Crystal	Functional	Unrelaxed work of separation [J/m²]
h-BN monolayer contacted by IrTe2	ML-r2SCAN+rVV10	0.2